{"compound": "Cs2Al2OSe3", "space_group": "P-1, No. 2", "system": "Al antisite on the Cs site (AlCs)", "method": "ML-hybrid DFT (HSE06)", "remark": "further charges may be stable", "(0/-) defect level above the top of the valence band [eV]": 3.25}
{"compound": "ZnP4", "space_group": "P41212", "system": "Si on P's site", "method": "ML-r2SCAN with HSE06 band edges", "remark": "further charges may be stable", "(0/-) defect level above the top of the valence band [eV]": 0.02}
{"compound": "Y2TeSe2", "space_group": "Immm, No. 71", "system": "Te interstitial (Te(i))", "method": "ML-r2SCAN+rVV10 with HSE06 band edges", "remark": "further charges may be stable", "(0/-) defect level above the top of the valence band [eV]": 1.83}
{"compound": "KAlSi4Te10", "space_group": "I-4, No. 82", "system": "As dopant on a Te site (AsTe)", "method": "ML-r2SCAN with HSE06 band edges", "remark": "further charges may be stable", "(0/-) defect level above the top of the valence band [eV]": 0.98}